Predictions of a model fitted to DFT for real and hypothetical materials (not first-principles results):

Crystal, Symmetry, Case, Functional, Remark, Result
tetragonal SnV6O12, I4/m, -, ML-hybrid DFT (HSE06), -, high-frequency dielectric constant 6.49
triclinic SrMnCr2P2O11, P-1, at 300 kelvin, ML-r²SCAN+U, -, isotopically pure lattice thermal conductivity 4.2 W m-1 K-1
monoclinic SnPtF4, C2/c, -, ML-r²SCAN+U, -, valence-band hole effective mass 1.83 m_0
SrRu2O6, P-31m, "(10-11) surface, from the bulk band edges", ML-hybrid DFT (HSE06), -, valence band maximum below the vacuum level 7.02 eV
triclinic Sr8HfZr7O24, P-1, -, ML-DFT (r2SCAN), -, valence-band hole effective mass 3.8 m_0
orthorhombic LaSbS3, Pnma, -, ML-DFT (r2SCAN), -, B0 51.0 GPa
cubic Pt (platinum), Fm-3m, Ru in dilute solid solution, ML-DFT (r2SCAN), -, solution energy referenced to the solute's elemental chemical potential -0.08 eV
monoclinic Ni2Nb4O9, Cc, -, ML-r²SCAN+U, -, E_form -2.35 eV atom⁻¹
amorphous Zr54N29Ta12Si5, -, -, ML-DFT (r2SCAN), a learned potential made the glass, volumetric mass density 7.61 g/cc
hexagonal BaPd2Ga9, P6/mmm, -, ML-DFT (r2SCAN), -, ωp 4.45 eV
cubic Nb3Ti3P, Fd-3m, -, ML-DFT-PBEsol, -, E_form -0.38 eV atom⁻¹
W3Pt on amorphous HfSiO4, -, -, ML-DFT (r2SCAN), a learned potential made the glass; this method failed a lab check, "Φm,eff 4.46 eV"